Learned estimates of DFT results for real and hypothetical materials (not simulated directly):

When CoAl(110) on KCl(001) (rock salt structure) is calculated with ML-r2SCAN+rVV10 with HSE06 band edges, the φ_Bn is 3.09 eV.